InPdTe₄ in P3̄
functional: ML-r2SCAN
bulk resistivity at room temperature: 75 μΩ·cm

Ni₄Ga₄La₃ in P3̄m1
functional: ML-r2SCAN
bulk resistivity at room temperature: 78 μΩ·cm

Fe₁₇Y₂N₃ in I4/mmm
functional: ML-r2SCAN
bulk resistivity at room temperature: 62 μΩ·cm

InZn₃ in P6₃/mmc
functional: ML-PBEsol
bulk resistivity at room temperature: 8 μΩ·cm

Co₆Mg₂Y₄B in P6/mmm
functional: ML-r2SCAN
bulk resistivity at room temperature: 66 μΩ·cm

Os₃Ti₁₅C₄N₈ in P4₂/mcm
functional: ML-r2SCAN
bulk resistivity at room temperature: 40 μΩ·cm

ordered Ba₀.₂₅Sr₁.₇₅SiNi₂ in I4̄m2
functional: ML-r2SCAN
bulk resistivity at room temperature: 64 μΩ·cm

Al₃V₄C₂ in P6̄m2
functional: ML-r2SCAN
bulk resistivity at room temperature: 23 μΩ·cm